| Formula | Method | Remark | Hole barrier from the first layer into the second [eV] |
|---|---|---|---|
| PbSnO3/K0.5Ag0.5NbO3 on BaSnO3(001) | an ML model of a dielectric-dependent hybrid + SOC | this method failed a lab check | 0.07 |